Estimates for ideal, clean interfaces

HfTe3(001) (P2_1/m) on top of W(110) (Pm-3n) was studied in surrogate r2SCAN+rVV10, where its work of separation equals 2.29 J/m^2.
Within surrogate r2SCAN+rVV10, P-3m1 ZrTe2(0001) on Fm-3m NaBr(100) (remark: this method failed a lab check: work of separation) is found to have a work of separation of 0.18 J/m^2.
P6/mmm ScB2(0001) on Pm-3m FeNi3(111) was studied in surrogate r2SCAN+rVV10, where its work of separation equals 5.33 J/m^2.
Within surrogate r2SCAN+rVV10, Zr3AlN(010) (Cmcm) on top of W2C(101) (Pbcn) is found to have a work of separation of 4.93 J/m^2.
V8N(100) (P4_2/mnm) on top of Hf2S(0001) (P6_3/mmc) was studied in surrogate r2SCAN+rVV10, where its work of separation equals 4.44 J/m^2.
W(111) (Im-3m) on top of ZnS(110) (F-43m) was studied in surrogate r2SCAN+rVV10 (remark: this method failed a lab check: work of separation), where its work of separation equals 2.11 J/m^2.
Ta2Se(001) (P4/nmm) on top of Cu2ZnSnS4(001) (I-4) was studied in surrogate r2SCAN+rVV10 (remark: this method failed a lab check: work of separation), where its work of separation equals 0.45 J/m^2.
Within surrogate r2SCAN+rVV10, P42/mnm MgH2(100) on P-3m1 Ag2BaS2(0001) is found to have a work of separation of 0.59 J/m^2.
Within surrogate r2SCAN+rVV10, NbC(100) (Fm-3m) on top of TiSi2(111) (Fddd) is found to have a work of separation of 1.53 J/m^2.
ThTe(110) (Pm-3m) on top of TlBiS2(10-11) (R-3m) was studied in surrogate r2SCAN+rVV10 (remark: this method failed a lab check: work of separation), where its work of separation equals 1.31 J/m^2.
PtSn2(110) (Fm-3m) on top of RbSmS2(10-14) (R-3m) was studied in surrogate r2SCAN+rVV10 (remark: this method failed a lab check: work of separation), where its work of separation equals 0.56 J/m^2.
Within surrogate r2SCAN+rVV10, Cr(110) (Im-3m) on top of SrSnO3(001) (Pnma) (remark: this method failed a lab check: work of separation) is found to have a work of separation of 3.69 J/m^2.
Within surrogate r2SCAN+rVV10, P63/mmc Ti2InN(0001) on Pm-3m YAg(110) is found to have a work of separation of 3.07 J/m^2.
Within surrogate r2SCAN+rVV10, I4/mcm Ta5Si3(101) on P21/m ZrS3(001) (remark: this method failed a lab check: work of separation) is found to have a work of separation of 2.87 J/m^2.
Within surrogate r2SCAN+rVV10, Nb5N6(0001) (P6_3/mcm) on top of BaCl2(001) (Pnma) (remark: this method failed a lab check: work of separation) is found to have a work of separation of 0.98 J/m^2.
CoAl(110) in contact with InTaO4(−111) was studied in surrogate r2SCAN+rVV10 (remark: this method failed a lab check: a work of adhesion's change between two substrates), where its work of separation equals 1.46 J/m^2.
Fm-3m Pt(111) on I4/mmm Ca4Sb2O(001) was studied in surrogate r2SCAN+rVV10 (remark: this method failed a lab check: work of separation), where its work of separation equals 2.05 J/m^2.
CaZnF4(101) (I4_1/a) on top of CuAlS2(101) (I-42d) was studied in surrogate r2SCAN+rVV10, where its work of separation equals 1.35 J/m^2.
SiS2(100) (Ibam) on top of La4Ti3O12(01-12) (R-3) was studied in surrogate r2SCAN+rVV10, where its work of separation equals 0.25 J/m^2.
W(110) (Pm-3n) on top of NbN(10-10) (P-6m2) was studied in surrogate r2SCAN+rVV10, where its work of separation equals 4.07 J/m^2.
R-3m RbHoSe2(10-11) on R-3m RbNdS2(10-11) was studied in surrogate r2SCAN+rVV10, where its work of separation equals 0.67 J/m^2.
VTc(111) (Pm-3m) on top of CaCd2Sb2(10-11) (P-3m1) was studied in surrogate r2SCAN+rVV10 (remark: this method failed a lab check: work of separation), where its work of separation equals 2.27 J/m^2.
Within surrogate r2SCAN+rVV10, MnGa(001) (P4/mmm) on top of PbTi3O7(001) (P2_1/m) (remark: this method failed a lab check: work of separation) is found to have a work of separation of 2.04 J/m^2.
Within surrogate r2SCAN+rVV10, ZrSi2(010) (Cmcm) on top of Pd(100) (Fm-3m) is found to have a work of separation of 4.97 J/m^2.
YPt3(100) (Pm-3m) on top of Zr(10-11) (P6_3/mmc) was studied in surrogate r2SCAN+rVV10, where its work of separation equals 5.61 J/m^2.
Within surrogate r2SCAN+rVV10, Co(0001) in contact with Ta2Si(101) (remark: this method has passed no lab check, and failed one on pairs that react) is found to have a work of separation of 4.16 J/m^2.
Al(100) (Fm-3m) on top of NiB(111) (Cmcm) was studied in surrogate r2SCAN+rVV10, where its work of separation equals 2.65 J/m^2.
TiGa3(112) (I4/mmm) on top of Ti2InN(0001) (P6_3/mmc) was studied in surrogate r2SCAN+rVV10, where its work of separation equals 3.89 J/m^2.
Ni2Ge(001) (Pnma) on top of Mo2B(211) (I4/mcm) was studied in surrogate r2SCAN+rVV10, where its work of separation equals 4.53 J/m^2.
Within surrogate r2SCAN+rVV10, RuAl(100) (Pm-3m) on top of ZnRh2O4(100) (Fd-3m) (remark: this method failed a lab check: work of separation) is found to have a work of separation of 3.57 J/m^2.
Sc5Ge3(10-10) (P6_3/mcm) on top of Ba2NF(10-14) (R-3m) was studied in surrogate r2SCAN+rVV10 (remark: this method failed a lab check: work of separation), where its work of separation equals 1.55 J/m^2.
Ti3SiC2(0001) (P6_3/mmc) on top of Ba4Ta2O9(0001) (P6_3/m) was studied in surrogate r2SCAN+rVV10 (remark: this method failed a lab check: work of separation), where its work of separation equals 0.6 J/m^2.